Approximate values from a learned model for materials that may not exist (not calculations)

compound, functional, remark, work of separation W_sep without relaxation [J/m2]
AlPd on top of a-SiO2, ML-r²SCAN, a learned potential made the glass, 0.47
TaV on amorphous SiO2, ML-r²SCAN, a learned potential made the glass, 2.49
crystalline Ta3NbN4 on amorphous HfO2 with 4.5 O/nm² between them, ML-r²SCAN, a learned potential made the glass, 4.82
CdNi on amorphous ZrO2 with 4.5 O/nm² between them, ML-r²SCAN, a learned potential made the glass, 2.58
AgY on top of a-ZrO2, ML-r²SCAN, a learned potential made the glass, 3.72
"crystalline Be on top of a-HfSiO4, with 2 interfacial O atoms per nm²", ML-r²SCAN, a learned potential made the glass, 1.77
crystalline Rh3MoN4 on top of a-SiO2, ML-r²SCAN, a learned potential made the glass, 0.68
"Ba3Au on top of a-ZrO2, with 4.5 interfacial O atoms per nm²", ML-r²SCAN, a learned potential made the glass, 2.98
crystalline Mo3HfN4 on amorphous HfSiO4, ML-r²SCAN, a learned potential made the glass, 1.41
ZrSi on top of a-HfO2, ML-r²SCAN, a learned potential made the glass, 2.36
CaAl on amorphous HfO2, ML-r²SCAN, a learned potential made the glass, 2.60
"CdPt on top of a-ZrO2, with 7 interfacial O atoms per nm²", ML-r²SCAN, a learned potential made the glass, 3.14
largely disordered HfNi on top of a-SiO2, ML-r²SCAN, a learned potential made the glass, 3.22
crystalline Zr3Mg on amorphous HfO2, ML-r²SCAN, a learned potential made the glass, 3.45
Bi3Pd on top of a-SiO2, ML-r²SCAN, a learned potential made the glass, 0.04
"Ca3Hf on top of a-Al2O3, with 4.5 interfacial O atoms per nm²", ML-r²SCAN, a learned potential made the glass, 2.73
crystalline Ti3ZrC4 on top of a-ZrO2, ML-r²SCAN, a learned potential made the glass, 2.10
Nb3Mg on top of a-HfO2, ML-r²SCAN, a learned potential made the glass, 2.27
PtRh on top of a-ZrO2, ML-r²SCAN, a learned potential made the glass, 1.64
largely disordered LaRe on top of a-ZrO2, ML-r²SCAN, a learned potential made the glass, 4.12
"crystalline ZrMoC2 on top of a-Al2O3, with 2 interfacial O atoms per nm²", ML-r²SCAN, a learned potential made the glass, 2.92
Pt3Os on top of a-HfO2, ML-r²SCAN, a learned potential made the glass, 1.60
Ni3Hf on amorphous Al2O3, ML-r²SCAN, a learned potential made the glass, 2.12
"Zr on top of a-ZrO2, with 4.5 interfacial O atoms per nm²", ML-r²SCAN, a learned potential made the glass, 3.92